Machine-learning estimates, not calculations

4H-SiC, complex of a Cl interstitial and a K atom at an interstitial site | ML-predicted HSE06 (remark: shallow levels aren't counted) | transition level above valence band (+2/0): 1.94 eV
HfZrO4 in Pc, Br on O's site next to a vacancy of Hf, an ordered alloy | surrogate HSE06 (remark: shallow levels aren't counted) | location of ε(+1/-1) above the valence band edge: 1.58 eV
bixbyite In2O3, P atom occupying an O site beside substitutional Be on the In sublattice | surrogate HSE06 (remark: shallow levels aren't counted) | (+4/+2) level measured from the valence band maximum: 1.79 eV
wurtzite GaN, As occupying one N site next to Ta occupying one Ga site | ML-predicted HSE06 (remark: shallow levels aren't counted) | +2/+1 level relative to the VBM: 2.38 eV
monoclinic ZrO2, Si substituting for Zr immediately neighbouring Ge substituting for Zr | estimated HSE06 (remark: shallow levels aren't counted) | transition level above valence band (+1/0): 0.81 eV
zinc-blende ZnS in F-43m, Sr on Zn's site next to interstitial Fe | surrogate HSE06 (remark: shallow levels aren't counted) | ε(+1/0) referenced to the valence band edge: 2.18 eV
α-quartz SiO2, one Be atom in place of a host Si atom in the first coordination shell of the Be-on-Si substitution | estimated HSE06 (remark: shallow levels aren't counted) | (-2/-3) level measured from the valence band maximum: 4.67 eV
zinc-blende SiGe, single Si vacancy paired with interstitial N at nearest-neighbour distance, an ordered alloy | ML-HSE06 (remark: shallow levels aren't counted) | ε(-1/-2) referenced to the valence band edge: 0.98 eV
monoclinic HfO2, Ti substituting for Hf beside a B_Hf substitution | ML-HSE06 (remark: shallow levels aren't counted) | transition level above valence band (+2/+1): 0.3 eV
wurtzite BeO, nearest-neighbor pair of tantalum on the beryllium site and strontium substituting for beryllium | ML-estimated HSE06 (remark: shallow levels aren't counted) | (-1/-2) level measured from the valence band maximum: 8.57 eV
α-Al2O3 in R-3c, Fe_Al-Hf_Al complex | ML-HSE06 (remark: shallow levels aren't counted) | ε(-2/-3) above the valence band maximum: 7.88 eV
wurtzite AlN, nearest-neighbor pair of hafnium replacing an aluminum atom and arsenic in place of one nitrogen atom | ML-HSE06 (remark: shallow levels aren't counted) | ε(+3/+2) above the valence band maximum: 0.28 eV
cubic GaAs, Fe on Ga's site next to Zn on Ga's site | ML-estimated HSE06 (remark: shallow levels aren't counted) | (0/-1) level measured from the valence band maximum: 0.16 eV
zinc-blende GaSb in F-43m, complex of barium replacing a gallium atom and tantalum substituting for gallium | estimated HSE06 (remark: shallow levels aren't counted) | 0/-1 level, VBM-referenced: 0.04 eV
zircon (ZrSiO4), Be on the Si site paired with a Be atom occupying a Zr site | surrogate HSE06 (remark: shallow levels aren't counted) | position of the 0/-1 level above the VBM: 1.34 eV
A-type La2O3, I_O substitutional defect adjacent to an interstitial O atom | surrogate HSE06 (remark: shallow levels aren't counted) | transition level above valence band (-1/-3): 4.87 eV
beta-Si3N4, Na_Si-S_N pair | ML-HSE06 (remark: shallow levels aren't counted) | +2/+1 charge-state transition energy above the VBM: 0.06 eV
ceria (CeO2), first-neighbour pair formed by the O monovacancy and Ga substituting for Ce | surrogate HSE06 (remark: shallow levels aren't counted) | (+1/-1) level measured from the valence band maximum: 2.88 eV
diamond, Cr substituting for C adjacent to the Ni interstitial | ML-HSE06 (remark: shallow levels aren't counted) | +1/0 level relative to the VBM: 2.3 eV
β-Ga2O3, interstitial Ga as a nearest neighbour of Sn substituting for Ga | ML-predicted HSE06 (remark: shallow levels aren't counted) | transition level above valence band (+2/0): 4.18 eV
hafnon, HfSiO4, Br occupying one O site paired with the N-on-O substitution at nearest-neighbour distance | ML-predicted HSE06 (remark: shallow levels aren't counted) | transition level above valence band (+2/+1): 1.42 eV
Si2N2O in Cmc21, substitutional Be on the Si sublattice beside B in place of one Si atom | estimated HSE06 (remark: shallow levels aren't counted) | transition level above valence band (-2/-3): 3.2 eV
diamond cubic Si in Fd-3m, substitutional S on the Si site immediately neighbouring the Cl-on-Si substitution | ML-HSE06 (remark: shallow levels aren't counted) | location of ε(+1/0) above the valence band edge: 0.98 eV
bulk 2H-MoS2, Re at a Mo site beside a Li_Mo substitution | ML-estimated HSE06 (remark: shallow levels aren't counted) | ε(-1/-2) − E_V: 0.66 eV